Properties predicted by machine learning for real and hypothetical materials (not first-principles results):

Task: estimate the ML model of a dielectric-dependent hybrid + spin-orbit coupling result for SrZrO₃/PbSnO₃ (substrate: SrSnO₃(001)) (remark: this method failed a lab check).
Answer: hole barrier from the first layer into the second -1.0 eV

Task: estimate the ML-r2SCAN+rVV10 result for a Pm-3m YZn (100)/Fm-3m CaS (100) junction (remark: this method failed a lab check).
Answer: work of separation 1.0 J/m²

Q: What does ML-r2SCAN+rVV10 give for Cs₃Tl₂Se₁₀ (space group C2/c, No. 15)?
A: The shear modulus is 7 GPa.

Task: estimate the ML-r2SCAN+rVV10 result for Cu₃HfSe₄ (space group P-43m, No. 215) (remark: without LO-TO splitting).
Answer: highest zone-center phonon 268 cm-1

Task: estimate the ML-DFT-r2SCAN result for TaZr2C2 (space group Immm).
Answer: predicted band gap 0.0 eV

Q: What does ML-HSE06 + spin-orbit coupling give for In0.3125Ga0.6875P/Al0.5625Ga0.4375As0.6875P0.3125 on GaP(001) (remark: this method failed a lab check)?
A: The hole barrier from the first layer into the second is 0.0 eV.

Task: estimate the ML-HSEsol result for RbLi₃HfS₄ (space group P2₁/m, No. 11).
Answer: predicted band gap 3.9 eV

Q: What does ML-r2SCAN+rVV10 give for a-As₁₈Ge₅₁S₁₉Se₁₂ (remark: a learned potential made the glass)?
A: The density is 4.5 g/cm³.

Q: What does ML-r2SCAN+rVV10 give for a-Te₀.₆₈Ti₀.₂₃La₀.₀₉O₁.₉₅₅ (remark: a learned potential made the glass)?
A: The density is 5.3 g/cm³.

Task: estimate the ML-r2SCAN+rVV10 result for amorphous As48Zr18Se34 (remark: a learned potential made the glass).
Answer: formation energy -0.5 eV/atom

Task: estimate the ML-DFT-HSE06 result for Ac₂SiI₂ (space group R-3m, No. 166).
Answer: predicted band gap 0.8 eV

Task: estimate the ML-DFT-r2SCAN result for La₂Ni₂SbS (space group P-6m2, No. 187).
Answer: plasma frequency 2.7 eV

Task: estimate the ML-r2SCANh result for SrZnO2 (space group P3121).
Answer: static dielectric constant 13

Q: What does an ML model of a dielectric-dependent hybrid + spin-orbit coupling give for Ca₀.₅Pb₀.₅Zr₀.₅Hf₀.₅O₃/SrHfO₃ (substrate: Sr₀.₅Pb₀.₅Zr₀.₇₅Sn₀.₂₅O₃(001)) (remark: this method failed a lab check)?
A: The electron barrier from the first layer into the second is 0.5 eV.

Task: estimate the ML model of a dielectric-dependent hybrid + spin-orbit coupling result for YAl₀.₅Sc₀.₅O₃/AgTa₀.₅Nb₀.₅O₃ (substrate: Ba₀.₅Ca₀.₅Hf₀.₇₅Ge₀.₂₅O₃(001)) (remark: this method failed a lab check).
Answer: electron barrier from the first layer into the second -3.0 eV

Task: estimate the ML-r2SCAN+U+rVV10 result for PdS₂O₆ (100) (space group P-1, No. 2).
Answer: ionization potential 7.2 eV

Q: What does ML-DFT-r2SCAN give for Li₂FeBO₄ (space group I-4, No. 82)?
A: The hole mass is 7 m_e.

Q: What does ML-DFT-HSE06 give for a La dopant on a Sr site (LaSr) in strontium tin oxide (SrSnO₃) (space group R-3, No. 148) (remark: further charges may be stable)?
A: The transition level above valence band (+1/0) is 4.5 eV.

Task: estimate the ML-r2SCAN+D4 result for Y3Ag2Zn7 (space group R-3m).
Answer: predicted band gap 0.0 eV

Q: What does ML-r2SCAN with HSE06 band edges give for VCoSi on ZnO(10-10) (remark: this method failed a lab check)?
A: The electron barrier is -0.1 eV.

Q: What does ML-DFT-r2SCAN give for Li₃La(NO₂)₆ (space group R-3m, No. 166)?
A: The electronic permittivity is 2.8.

Q: What does ML-DFT-r2SCAN give for a-Si₀.₃₇Lu₀.₃₄Ti₀.₁₇Hf₀.₁₂O₁.₈₃ (remark: a learned potential made the glass)?
A: The static dielectric constant is 12.

Task: estimate the ML-DFT-r2SCAN result for Ag₂ZnNb₄O₁₂ (space group P1, No. 1).
Answer: predicted band gap 2.2 eV

Task: estimate the ML-HSE06 + spin-orbit coupling result for Si₀.₈₇₅Sn₀.₁₂₅/Al₀.₈₁₂₅Ga₀.₁₈₇₅As₀.₅P₀.₅ (substrate: Ge(110)) (remark: this method failed a lab check).
Answer: hole barrier from the first layer into the second 0.7 eV